Estimates, from a fitted model

For each compound: ML-estimated modulus of compression [gigapascals]; ML-estimated Debye temperature [K]; ML-estimated energy of formation [eV per atom]
Mn₆Be₃Al₂O₁₈ 150, 640, -2.36
Na₄Ge₂₄ 58, 280, -0.02
Zr0.0208Hf1.0192Mo1.06As0.9 186, 360, -0.72
Sc0.37Zr0.4F3.63 37.4, 370, -3.53
Al₂Te₃H₂O₁₀ 48.2, 360, -1.78
Ti2AlC0.45N0.55 [P63/mmc] 157, 740, -1.01
TbTaS₄ 74, 260, -1.60
TaBi3O7 82, 290, -1.85